ML estimates for known or invented materials (not simulated directly)

compound  symmetry  method  result
LuSc₂WRu₄  No. 227  ML-r2SCAN  plasma energy ħω_p 4.62 eV
Y₂O₃ (110) covered by Tl (0001)  -  ML-r²SCAN+rVV10 with HSE06 band edges  Φ_Bn 2.30 eV
Cu3NiCr8S16  R3m  ML-r2SCAN  bulk modulus B 95 GPa
Y₅SnIn₄  No. 123  ML-r2SCAN  plasma energy ħω_p 3.43 eV